{"formula": "NaOsO3", "sg": "R-3c", "xc": "ML-r2SCAN shifted to the HSE06 gap", "RI at 589 nm (polarization ⊥ c)": 4.79}
{"formula": "PtTeO4", "sg": "C2/c", "xc": "ML-r2SCAN", "real part of the refractive index": 2.31}